- Y3In3Ga2PtO8 [P31]: ML-DFT (r2SCAN) hole mass 1.9 m_e
- Mg2InSbTe2 [P63mc]: ML-r²SCAN+rVV10 hole mass 0.7 m_e
- C5H9NO2PbSe [P21]: ML-r²SCAN+rVV10 hole mass 1.5 m_e
- MgGa2(P2O7)2 [P1, triclinic]: ML-r²SCAN+U hole mass 8 m_e